Estimated by a model fitted to DFT

According to estimated DFT-HSE06, a Nb atom occupying a Hf lattice site paired with a Ta atom occupying a Hf lattice site in monoclinic hafnium oxide (space group P21/c) has a pairing energy (Nb_Hf[-] + Ta_Hf[-] -> (Nb_Hf-Ta_Hf)[2-], > 0 is attractive) of -0.07 eV. At the surrogate DFT-HSE06 level, Si on N's site next to Sn on Ga's site in wurtzite GaN (space group P63mc) shows a pairing energy (Si_N[0] + Sn_Ga[+] -> (Si_N-Sn_Ga)[+], > 0 is attractive) of 0.31 eV. According to ML-estimated DFT-HSE06, N on O's site next to Re on Al's site in alpha-Al2O3 (space group R-3c) has a pairing energy (N_O[+] + Re_Al[2+] -> (N_O-Re_Al)[3+], > 0 is attractive) of 1.19 eV. At the estimated DFT-HSE06 level, the Ta–vacancy pair in diamond cubic silicon shows a pairing energy (Ta_Si[0] + V_Si[2-] -> (Ta_Si-V_Si)[2-], > 0 is attractive) of 2.39 eV.